C10H17ON (P1, triclinic), hydrogen–nitrogen anti-site defect pair, charge: 0; ML-r2SCAN; energy to exchange two nearby atoms 0.76 eV
Hf3Mo8Ga (P3m1, trigonal); ML-r2SCAN; predicted band gap 0.00 eV
LiPrTe2 (Fd-3m, cubic), at 300 kelvin; ML-r2SCAN+rVV10; isotopically pure lattice thermal conductivity 1.28 W/(m K)
InTa4Te8 (F-43m, cubic); ML-r2SCAN+rVV10; shear modulus 29.3 GPa
Mg3SnO (Pm-3m, cubic); ML-r2SCAN; mean lattice thermal conductivity with one isotope of each element at 300 K by the Boltzmann equation in r2SCAN 5.2 W/(m K)
Y2Pd3 (Cmce), (201) surface; ML-r2SCAN; work function 3.47 eV
R-3c Ti2O3(01-12) on P63/mmc WSe2(0001); ML-r2SCAN+rVV10 (remark: this method failed a lab check); work of separation 0.61 J/m²
CsRb2Au3 (Cm, monoclinic); ML-r2SCAN; shear modulus 6.6 GPa
LaRuRhP2 (I-4m2, tetragonal); ML-r2SCAN; bulk modulus 126 GPa
Sc4PdCo2Zn (R-3m); ML-r2SCAN; plasma frequency 3.62 eV
SrCa6La7Au3 (P3121, trigonal); ML-r2SCAN; shear modulus 12.5 GPa
Sr2BiAlS5 (Cmc21); ML-r2SCAN+rVV10; electron effective mass 0.63 m_e
CoAs (Pnma); ML-PBEsol; bulk modulus 177 GPa
Fe0.44Co0.34Si0.1P0.12 amorphous alloy; ML-r2SCAN (remark: a learned potential made the glass); formation energy -0.13 eV/atom
BeGa2GeN4 (I-42m, tetragonal); ML-r2SCAN+rVV10; hole mass 0.92 m_e
CaSn2Te4 (Cmcm, orthorhombic); ML-HSE06; predicted band gap 0.00 eV
AgPbSF (P4/nmm, tetragonal); ML-r2SCAN and HSE06; electronic permittivity 6.67
DyCu4Al8 (301) (I4/mmm, tetragonal); ML-r2SCAN; work function 4.23 eV
Y2CuGe3 (P4/mmm); ML-r2SCAN; formation energy -0.65 eV/atom
CdSe/Hg0.1875Cd0.125Mg0.6875Se heterostructure (substrate: Zn0.125Mg0.875Se(001)); ML-HSE06 with spin–orbit coupling (remark: this method failed a lab check); electron barrier from the first layer into the second 0.48 eV
BaSm2Ti3O10 (Cmcm), (100) surface; ML-r2SCAN; surface energy 1.10 J/m2
InAlS2 (I-4m2), In on S's site, in the growth that favours it most; ML-r2SCAN with HSE06 band edges (remark: further charges may be stable); formation energy with Fermi level in mid gap 1.97 eV
K2V2S7 (P-1, triclinic); ML-r2SCANh; formation energy -1.07 eV/atom
GaAs/SiGe (Ge fraction 0.46875) heterostructure (substrate: Ge(110)); ML-HSE06 with spin–orbit coupling (remark: this method failed a lab check); electron barrier from the first layer into the second -0.16 eV